Estimated by a model fitted to DFT

Compound, System, Functional, Migration barrier [eV]
α-quartz SiO2, "interstitial vanadium diffusion, q = +3", ML-r2SCAN, 0.54